Predictions of a model fitted to DFT for known or invented materials:

With ML-r²SCAN, we obtain for LiCo2B2 (space group I4/mmm) an estimated band gap of 0.0 eV.
Calculations on Cs2HgS2 (space group C2/m) with ML-r2SCAN and r2SCAN+rVV10 yield a static permittivity of 6.3.
With ML-HSE, we obtain for TaAlC₂ (space group No. 122) an energy of formation of -0.1 eV/atom.
With ML-r2SCAN+rVV10 with HSE06 band edges, we obtain for Ru(0001)/monolayer PdSe₂ (remark: this method failed a lab check) an electron barrier of 1.1 eV.
With ML-r2SCAN+D3, we obtain for amorphous arsenic-sulfur (18 at.% As and 82 at.% S) (remark: a learned potential made the glass) an estimated gap without tail states of 2.3 eV.
Calculations on HgCa₂O₃ (space group No. 9) with ML-r²SCAN yield a static permittivity of 11.
Calculations on EuAgBi₂ (space group No. 160) with ML-r²SCAN yield a phonon-limited resistivity at 300 K of 49 μΩ cm.
With ML-HSE, we obtain for Rb₂Na₄Cu₂O₅ (space group No. 136) an electronic permittivity of 3.1.
Calculations on a β-Mo₂N(001) contact on cubic ScN(100) with ML-r2SCAN+rVV10 with HSE06 band edges (remark: this method failed a lab check) yield an electron barrier of 0.0 eV.
With ML-r²SCAN, we obtain for Li₂Zn₂Cr₃O₁₂ (space group No. 29) a mean electron mass of 10 m_e.
With ML-r2SCAN+U, we obtain for the (100) surface of Tl2Mn3Br8 (space group Cmmm) a surface energy of 0.1 J/m2.
With ML-r2SCAN+rVV10, we obtain for amorphous Al69Sc17Hf14 oxide (remark: a learned potential made the glass) a density of 4.4 g/cm³.
Calculations on BaSnO3/La0.5Bi0.5ScO3 on YScO3(001) with an ML model of a dielectric-dependent hybrid+SOC (remark: this method failed a lab check) yield an electron barrier from the first layer into the second of 1.8 eV.
With ML-r²SCAN, we obtain for La₂Ge (space group No. 51) an estimated band gap of 0.0 eV.
With ML-r²SCAN, we obtain for Rb3Zn2PdF9 (space group P-3m1) a hole mass of 2.2 m_e.
With ML-r2SCAN with HSE06 band edges, we obtain for Y₅Si₃ on top of Ge(111) (remark: this method failed a lab check) an electron barrier of 0.4 eV.
With ML-r²SCAN, we obtain for ScCoSi₂ (space group No. 62) a mean linear thermal expansion at 300 K of 9 ppm/K.
Calculations on a-Nb₂₆.₂Mg₇.₄O₅₃.₈N₁₂.₆ with ML-r2SCAN with HSE06's shift (remark: a learned potential made the glass; this method failed a lab check) yield an estimated Tauc gap of 3.5 eV.
Calculations on Fm-3m Co(110) on F-43m GaSb(111)A with ML-r2SCAN+rVV10 (remark: this method failed a lab check) yield a work of separation of 2.7 J/m².
Calculations on Sr₄PtAu₃ (102) (space group No. 25) with ML-r²SCAN yield a surface energy of 0.6 J/m2.
With ML-r2SCAN with HSE06 band edges, we obtain for AuGa on top of GaAs(001) (remark: this method failed a lab check) an electron barrier of 0.8 eV.
Calculations on a neutral Ag vacancy in Ag₂Al₂SeS₃ (space group No. 5) (at the Ag-rich extreme) with ML-r2SCAN+rVV10 yield a defect formation energy of 1.1 eV.
Calculations on PtGa₂ on top of AlGaAs₂(001) with ML-r²SCAN yield an interface energy of 0.9 J/m².
Calculations on Al₂WN₃ (001) (space group No. 139) with ML-r2SCAN+rVV10 yield a work function of 2.6 eV.
With ML-r²SCAN, we obtain for Ba₄CaB₃N₆ (space group No. 229) a plasma frequency of 2.0 eV.
Calculations on Cs₃NiPd₂O₆ (space group No. 12) with ML-r2SCAN+U yield an estimated band gap of 0.2 eV.
With ML-r²SCAN, we obtain for ZrWTeO₈ (space group No. 5) an electronic permittivity by r2SCAN of 4.3.
Calculations on the GaAs/Zn₀.₅₆₂₅Cd₀.₄₃₇₅S heterojunction on GaAs(001) with ML-HSE06+SOC (remark: this method failed a lab check) yield a hole barrier from the first layer into the second of 1.5 eV.
Calculations on InGa2Al (space group P-1) with ML-r²SCAN yield a bulk modulus of 55 GPa.
Calculations on Fm-3m Na2Se(110) on F-43m CdTe(111)A, fit 3 with ML-r2SCAN+rVV10 (remark: this method failed a lab check) yield a work of separation of 0.6 J/m².
With ML-r²SCAN, we obtain for S₃O₉ (112̄0) (space group No. 160) (from the bulk band edges) an ionization energy of 9.8 eV.
With ML-r²SCAN, we obtain for a neutral N vacancy in Al₃TaN₄ (space group No. 227) (at the N-rich extreme) a defect formation energy of 3.0 eV.